Within ML-DFT (r2SCAN), neutral V_Mg in GaMg2 (P-62c) (under magnesium-rich conditions) is found to have an E_form of 0.70 eV. Neutral V_Se in DyTlSe2 (R-3m) (under selenium-rich conditions) was studied in ML-DFT (r2SCAN), where its E_form equals 4.30 eV. Within ML-DFT (r2SCAN), neutral V_O in Al3NbO6 (R3m) (under oxygen-rich conditions) is found to have an E_form of 6.20 eV. Within ML-DFT (r2SCAN), neutral V_Ni in Mg3Si10Ni6Ir4Pt2 (I-4m2) (under nickel-rich conditions) is found to have an E_form of 0.95 eV. Within ML-r²SCAN+rVV10, a neutral As vacancy in Ga2AlAs3 (I-4m2) (As-rich) is found to have an E_form of 3.99 eV. Neutral V_Ti in Ru2Ti (Cmmm) (under titanium-rich conditions) was studied in ML-DFT (r2SCAN), where its E_form equals 3.94 eV. Neutral V_Cu in CuPd3Sr4 (Pmm2) (under copper-rich conditions) was studied in ML-DFT (r2SCAN), where its E_form equals 0.23 eV. A neutral Zr vacancy in Zr8N5 (R-3m) (Zr-rich) was studied in ML-DFT (r2SCAN), where its E_form equals 3.02 eV. A neutral Sn vacancy in Sr2AgSn8 (P4/mmm) (Sn-rich) was studied in ML-DFT (r2SCAN), where its E_form equals 0.14 eV. Neutral V_N in HfYN2 (R-3m) (under nitrogen-rich conditions) was studied in ML-DFT (PBEsol), where its E_form equals 4.37 eV. Neutral V_N in Hf2LiN (P63/mmc) (under nitrogen-rich conditions) was studied in ML-DFT (r2SCAN), where its E_form equals 4.52 eV. A neutral O vacancy in Rh2O3 (Pbcn) (O-rich) was studied in ML-DFT (r2SCAN), where its E_form equals 3.11 eV. Neutral V_N in Hf5Sc2N3 (R-3m) (under nitrogen-rich conditions) was studied in ML-DFT (r2SCAN), where its E_form equals 4.25 eV. Neutral V_Sb in Sb3ScS6 (R-3) (under antimony-rich conditions) was studied in ML-r²SCAN+rVV10, where its E_form equals 2.10 eV. Within ML-DFT (r2SCAN), neutral V_N in Mo2N (C2/m) (under nitrogen-rich conditions) is found to have an E_form of 1.60 eV. A neutral V vacancy in NbVMn2Co4 (R-3m) (V-rich) was studied in ML-DFT (r2SCAN), where its E_form equals 2.47 eV. A neutral N vacancy in Na2Mg2Hf3N6 (R-3m) (N-rich) was studied in ML-DFT (r2SCAN), where its E_form equals 3.89 eV. Within ML-hybrid DFT (HSE06), a neutral Se vacancy in MgCd4Te3Se2 (P2/c) (Se-rich) is found to have an E_form of 3.07 eV. Neutral V_O in Sc3LaO6 (C2/c) (under oxygen-rich conditions) was studied in ML-DFT (r2SCAN), where its E_form equals 6.57 eV. Within ML-DFT (r2SCAN), neutral V_Ba in Ba3Si4P6 (P21/m) (under barium-rich conditions) is found to have an E_form of 4.24 eV. Neutral V_Co in Co2Fe4TeO12 (P-421c) (under cobalt-rich conditions) was studied in ML-DFT (r2SCAN), where its E_form equals 6.04 eV. Neutral V_O in Mg2SiO4 (P4122) (under oxygen-rich conditions) was studied in ML-DFT (r2SCAN), where its E_form equals 6.84 eV. Within ML-r²SCANh, neutral V_Pt in AuPtHf (F-43m) (under platinum-rich conditions) is found to have an E_form of 2.14 eV. A neutral Pd vacancy in MoPd2 (P6422) (Pd-rich) was studied in ML-DFT (r2SCAN), where its E_form equals 1.95 eV. Neutral V_Au in Ag4Au3K (Cm) (under gold-rich conditions) was studied in ML-DFT (r2SCAN), where its E_form equals 0.64 eV. Neutral V_Fe in ZrFe2Si (Fm-3m) (under iron-rich conditions) was studied in ML-DFT (r2SCAN), where its E_form equals 0.24 eV. Within ML-DFT (r2SCAN), neutral V_Al in Al3Ni2Ge (Pnma) (under aluminum-rich conditions) is found to have an E_form of 2.16 eV. Neutral V_Al in AlCoSc2 (P4/mmm) (under aluminum-rich conditions) was studied in ML-DFT (r2SCAN), where its E_form equals 2.08 eV. Within ML-r²SCAN+rVV10, neutral V_Zn in CrZn3SiAsP4 (Pc) (under zinc-rich conditions) is found to have an E_form of 2.14 eV. Neutral V_Co in Mg4CoY2Ge2 (I4/mmm) (under cobalt-rich conditions) was studied in ML-DFT (r2SCAN), where its E_form equals 0.82 eV. Neutral V_Tl in MoTl2Se4 (I-42m) (under thallium-rich conditions) was studied in ML-r²SCAN+rVV10, where its E_form equals 1.61 eV. Within ML-DFT (r2SCAN), neutral V_K in W2ScKO8 (P2/c) (under potassium-rich conditions) is found to have an E_form of 5.94 eV.